At the ML-r²SCAN+rVV10 level, I4/mmm Ba2ZrS4(110) on Fm-3m Li3Sb(110), fit 4 (remark: this method failed a lab check) shows an ideal work of separation (W_sep) of 0.89 J m-2.
According to ML-r²SCAN, MoZrO5 (space group P4/n) has an ion-clamped dielectric constant of 4.43.